Surrogate-model predictions

According to ML-r2SCAN+rVV10, Th(100) (Fm-3m) with a PdHg(111) (P4/mmm) overlayer has a separation work of 3.24 J/m^2.